Estimated by a model fitted to DFT

At the ML-estimated HSE06 level, a ruthenium atom occupying a silicon site paired with a hydrogen atom at an interstitial site in 4H-SiC (P63mc) (remark: shallow levels aren't counted) shows a transition level below conduction band (+3/+2) of 2.92 eV.
At the estimated HSE06 level, the nearest-neighbour pair of a single C atom replacing B and a single Na interstitial in hexagonal BN shows a neutral complex dissociation energy of 1.86 eV.
At the ML-predicted HSE06 level, Y substituting for Zn next to the Sr-on-Zn substitution in zinc-blende ZnTe shows a binding energy (attraction positive) for Sr_Zn(0) + Y_Zn(+1) → Sr_Zn–Y_Zn(+1) of 0.03 eV.
According to ML-predicted HSE06, the first-neighbour pair formed by an extra O atom between lattice sites and substitutional S on the Ge site in germanium (remark: shallow levels aren't counted) has a position of the +1/0 level above the VBM of 0.3 eV.
According to ML-estimated HSE06, Ga on Al's site next to W on Al's site in α-Al2O3 (remark: shallow levels aren't counted) has a depth of the +3/+2 level below the CBM of 5.65 eV.
At the ML-HSE06 level, substitutional I on the O sublattice diffusing with a O vacancy carrying total charge +1 in monoclinic HfO2 shows a hopping barrier for long-range diffusion of 3.27 eV.
At the ML-HSE06 level, N occupying one O site directly beside substitutional Sc on the Zr site in Hf0.5Zr0.5O2 in hafnia's polar orthorhombic form, with Hf and Zr in alternate (001) planes shows a binding energy with pair and constituents neutral of 1.52 eV.
At the ML-predicted HSE06 level, the nearest-neighbour pair of the In_Zr substitutional defect and one K atom in place of a host Zr atom in m-ZrO2 (remark: shallow levels aren't counted) shows an energy of the -2/-4 transition below the conduction band bottom of 2.99 eV.